Task: estimate the ML-r2SCAN+rVV10 result for Fe2O3 (01-12)/PrN (100) (remark: this method failed a lab check).
Answer: work of separation (WoS) 1.67 J m-2